Cd15NiS16 in P1, no. 1 was studied in ML-HSE06, where its estimated bandgap equals 1.85 eV.